Surrogate-model predictions

Calculations on P6<sub>3</sub>/mmc Ru(0001) on P4<sub>2</sub>/nmc HgI<sub>2</sub>(001) with ML-predicted r2SCAN+rVV10 (remark: this method failed a lab check: work of separation) yield a W<sub>sep</sub> of 1.43 J/m2. With ML-predicted r2SCAN+rVV10, we obtain for Pt3Sn(111) on LiGaO2(010) (β-NaFeO2 structure) (remark: this method failed a lab check: a work of adhesion's change between two substrates) a W<sub>sep</sub> of 1.41 J/m2. With ML-predicted r2SCAN+rVV10, we obtain for Pnma Ir<sub>2</sub>Si(001) on Fm-3m Co<sub>2</sub>FeAl(111) a W<sub>sep</sub> of 4.18 J/m2. With ML-predicted r2SCAN+rVV10, we obtain for R-3c InBO<sub>3</sub>(10-14) on R-3c IrF<sub>3</sub>(10-14) a W<sub>sep</sub> of 2.94 J/m2. Calculations on P6<sub>3</sub>/mmc Ti<sub>3</sub>SiC<sub>2</sub>(0001) on Pnma BaCO<sub>3</sub>(100) with ML-predicted r2SCAN+rVV10 (remark: this method failed a lab check: work of separation) yield a W<sub>sep</sub> of 1.58 J/m2. With ML-predicted r2SCAN+rVV10, we obtain for P63/mmc Ti(10-10) on Pm-3m MgPd(100) a W<sub>sep</sub> of 4.01 J/m2. Calculations on Pm-3m ErMg(111) on Fm-3m BaS(100) with ML-predicted r2SCAN+rVV10 (remark: this method failed a lab check: work of separation) yield a W<sub>sep</sub> of 1.02 J/m2. With ML-predicted r2SCAN+rVV10, we obtain for P4/nmm LaSF(001) on R-3m RbTmS2(0001) a W<sub>sep</sub> of 0.22 J/m2. Calculations on Im-3m Fe(100) on P2<sub>1</sub>/m ZrSe<sub>3</sub>(001) with ML-predicted r2SCAN+rVV10 (remark: this method failed a lab check: work of separation) yield a W<sub>sep</sub> of 1.69 J/m2. With ML-predicted r2SCAN+rVV10, we obtain for Pm-3m LiTl(110) on Fm-3m Co2MnSi(111) a W<sub>sep</sub> of 2.48 J/m2. Calculations on Pm-3m TiTc(100) on Fm-3m DyH<sub>2</sub>(111) with ML-predicted r2SCAN+rVV10 yield a W<sub>sep</sub> of 2.7 J/m2. Calculations on Fm-3m Rh(100) on Fm-3m RbF(100) with ML-predicted r2SCAN+rVV10 (remark: this method failed a lab check: work of separation) yield a W<sub>sep</sub> of 0.43 J/m2.